Estimates, from a fitted model

For each compound: ML-estimated formation energy [eV/atom]; ML-estimated Debye temperature [K]; ML-estimated volume per atom [Å³]
InCsF4 -2.92 240 18.1
Cr3Tl 0.22 300 15.0
Pr2Zn2O5 -2.86 400 13.2
TaN4 -0.07 400 10.8
Al3Ni5 -0.54 470 11.7
Cd2Si 0.02 270 22
Nd1.94Ce0.06CuO4 -2.93 400 13.4
Cs3InS4 -1.20 150 36
Fm-3m Cs2NaPrCl6 -2.49 180 32
Fm-3m Pd2C 0.11 270 12.3
Cd6SiSe6S2 -0.68 190 26
rhombohedral CdLiO3 (R-3c) -1.18 380 10.9
ZnH2I2O7 -0.76 250 13.0
Al2FeGe -0.25 450 14.6
Ge3Ta2 -0.29 370 16.5
HReO4 -1.43 220 13.4